| Crystal | Theory | Remark | Predicted Tauc optical gap [eV] |
|---|---|---|---|
| SeS glass (atomic ratio Se:S = 91:9) | ML-r2SCAN with HSE06's shift | a learned potential made the glass; this method failed a lab check | 1.51 |
| amorphous Ge24Se53S23 | ML-r2SCAN with HSE06's shift | a learned potential made the glass; this method failed a lab check | 1.91 |